ThPd2Au2 (space group P21/m), (102) surface by ML-r2SCAN => workfunction 4.08 eV
In0.3125Al0.6875P/In0.4375Ga0.5625Sb on InP(110) by ML-HSE06 + spin-orbit coupling (remark: this method failed a lab check) => conduction band discontinuity ΔE_c (positive if higher in In0.4375Ga0.5625Sb) 0.01 eV
intermetallic CoRuIr3 (space group C2/m) by ML-r2SCAN => G 188 GPa
amorphous Si96Mg4 oxynitride with 24% N by ML-r2SCAN (remark: a learned potential made the glass) => formation energy -2.37 eV atom⁻¹
intermetallic NbIr2Rh (space group Pca21) by ML-PBEsol + spin-orbit coupling => resistivity ρ at 300 K 15.4 micro-ohm cm
ZrO2(−111) (baddeleyite structure)–Pt3Sn(111) interface by ML-r2SCAN+rVV10 with HSE06 band edges => n-type barrier height 2.02 eV
bcc tantalum metal, dilute-limit Nb incorporation by ML-r2SCAN => enthalpy of solution from the pure element 0.06 eV
barium palladium arsenide BaPdAs (space group P213), interchange of one As atom and one Pd atom, charge: 0 by ML-r2SCAN+rVV10 => ΔE for site exchange of a nearby atom pair 1.93 eV
Ba4TiO6 (space group R-3c) by ML-r2SCAN => K_0 85 GPa
iron aluminum oxide FeAl3O6 (space group R-3), (10-14) surface, from the bulk band edges by ML-r2SCAN => ionization potential (IP) 6.88 eV
TaSi2(10−11) (C40 type)–W(110) interface by ML-r2SCAN+rVV10 (remark: this method failed a lab check) => interfacial work of separation 4.46 J m⁻²
lithium calcium arsenide Li14Ca12As13 (space group R3) by ML-r2SCAN => predicted band-gap energy 0.04 eV
amorphous AsSe (atomic ratio As:Se = 36:64) by ML-r2SCAN with HSE06's shift (remark: a learned potential made the glass; this method failed a lab check) => predicted Tauc optical gap 1.57 eV
Mg9ZnSiN8 (space group P-62m) by ML-r2SCAN => predicted band-gap energy 1.55 eV
Mg2Sn2As3P (space group C2), P vacancy by ML-HSE06 (remark: further charges may be stable) => (0/-) acceptor level above the valence band 0.89 eV
lanthanum gallium oxide (space group Ibca) by ML-r2SCAN => average linear thermal expansion coefficient at 300 K 8.4 ppm/K
barium magnesium molybdenum oxide BaMg7Mo12O32 (space group R-3c), temperature: 300 by ML-r2SCAN => lattice contribution to the thermal conductivity at 300 K (directional average, single isotope per element, r2SCAN + BTE) 6.3 W/(m K)
GdSi2 in contact with InAlAs2(001) by ML-r2SCAN => interface energy -0.43 J m⁻²
Sr2ScWO6 (space group P21/c), at 300 K by ML-r2SCAN+U => k_L (no isotope scattering) 3.6 W/(m K)
TmWO4Cl (space group P-1) by ML-r2SCAN => K_0 70 GPa
Li2PdO2(001) [Immm]/VFeSb(110) [F-43m] heterointerface by ML-r2SCAN+rVV10 with HSE06 band edges => valence band discontinuity ΔE_v (positive if higher in Li2PdO2) -1.44 eV
Ba6Ag2O (space group P21/c) by ML-r2SCAN => K_0 15.9 GPa
β-Al1.5Ga0.5O3/β-AlGaO3 on β-Al0.25Ga1.75O3(001) by an ML model of a dielectric-dependent hybrid + spin-orbit coupling (remark: this method failed a lab check) => conduction band discontinuity ΔE_c (positive if higher in β-AlGaO3) -0.39 eV
SiSeS (space group C2/m), Cl at the S position by ML-HSE06 (remark: further charges may be stable) => (+/0) donor level above the valence band 1.74 eV
Ca3Hf4Co4Cu3Sb7 (space group R3) by ML-r2SCAN => predicted band-gap energy 0.54 eV
Mn3Ti on amorphous SiO2 by ML-r2SCAN (remark: a learned potential made the glass) => unrelaxed work of separation 2.28 J m⁻²
amorphous Zr–Nb–O (27.3 at.% Zr, 5.2 at.% Nb and 67.5 at.% O) by ML-r2SCAN+rVV10 (remark: a learned potential made the glass) => formation energy -3.52 eV atom⁻¹
Pd3Si (space group Pm-3m), Si and Pd on each other's sites, charge: 0 by ML-r2SCAN => ΔE for site exchange of a nearby atom pair 1.80 eV
diantimony trioxide (space group Pccn), Sn at the Sb position, at the chemical potential limit most favorable to the defect by ML-r2SCAN with HSE06 band edges (remark: further charges may be stable) => defect formation energy at mid-gap 0.87 eV
junction between CdSe and InGaAs (In content 50%) on a (001) Zn0.625Cd0.375Se substrate by ML-HSE06 + spin-orbit coupling (remark: this method failed a lab check) => conduction band discontinuity ΔE_c (positive if higher in In0.5Ga0.5As) 0.12 eV
Gd2Ge4CN6 (space group P21/c) by ML-HSE06 => predicted band-gap energy 3.69 eV
CaTiO3(100) (orthorhombic perovskite type)–Ti(0001) interface by ML-r2SCAN+rVV10 with HSE06 band edges => n-type barrier height -0.01 eV